Surrogate-model predictions

ML-r²SCAN+rVV10 gives Li(110) on HfSi(111) (FeB structure) (remark: this method has passed no lab check, and failed one on pairs that react) an interface separation energy of 1.85 J m-2. ML-r²SCAN+rVV10 gives Sc$_{3}$InN(111) on an Ir(111) substrate a work of separation per unit area of 5.06 J m-2. ML-r²SCAN+rVV10 gives V(100) on a SrS$_{2}$(100) substrate (remark: this method failed a lab check: work of separation) a work of separation per unit area of 3.84 J m-2. ML-r²SCAN+rVV10 predicts that Pm-3m NbO(110) on I-42d CdSiAs2(101) (remark: this method failed a lab check: work of separation) has a work of separation per unit area of 1.62 J m-2. ML-r²SCAN+rVV10 gives Ho(0001) on a RuSb$_{2}$(110) substrate (remark: this method failed a lab check: work of separation) a work of separation per unit area of 2.8 J m-2. ML-r²SCAN+rVV10 predicts that Fm-3m HfB12(110) on P6/mmm LaGa2(10-12) has a work of separation per unit area of 3.02 J m-2. ML-r²SCAN+rVV10 gives SrGa$_{4}$(112) on an Ag(110) substrate a work of separation per unit area of 1.62 J m-2. ML-r²SCAN+rVV10 predicts that Nb$_{6}$C$_{5}$(110) on a Mg$_{3}$Sb$_{2}$(10$\bar{1}$1) substrate (remark: this method failed a lab check: work of separation) has a work of separation per unit area of 1.72 J m-2. ML-r²SCAN+rVV10 predicts that La$_{2}$BiO$_{2}$(103) on an In$_{2}$Ge$_{2}$O$_{7}$(110) substrate (remark: this method failed a lab check: work of separation) has a work of separation per unit area of 1.52 J m-2. ML-r²SCAN+rVV10 gives P-6m2 NbN(10-11) on Pbcn Mo2C(111) a work of separation per unit area of 4.3 J m-2. ML-r²SCAN+rVV10 predicts that Cr$_{2}$AlC(0001) on a SnO$_{2}$(101) substrate (remark: this method failed a lab check: work of separation) has a work of separation per unit area of 3.8 J m-2. ML-r²SCAN+rVV10 predicts that a film of Ru(0001) on scheelite-structured CaWO$_{4}$(112) (remark: this method failed a lab check: a work of adhesion's change between two substrates) has an interface separation energy of 0.94 J m-2. ML-r²SCAN+rVV10 predicts that NbIr(101) on a NaH(100) substrate (remark: this method failed a lab check: work of separation) has a work of separation per unit area of 1.14 J m-2. ML-r²SCAN+rVV10 predicts that cubic NbN(100) on a ScPd$_{3}$(100) substrate has a work of separation per unit area of 2.39 J m-2. ML-r²SCAN+rVV10 predicts that I-42d SiO2(100) on P4/nmm WO3(001) has a work of separation per unit area of 1.47 J m-2. ML-r²SCAN+rVV10 predicts that P42/mnm MoO2(101) on Immm CsS(011) (remark: this method failed a lab check: work of separation) has a work of separation per unit area of 0.5 J m-2.